# Machine-learning estimates for materials that may not exist (not calculations)

tetragonal Ca4 Ge6 Li7 [I4mm], neutral lithium vacancy (V<sub>Li</sub>), lithium-rich environment by ML-DFT-r2SCAN -> formation energy 0.9 eV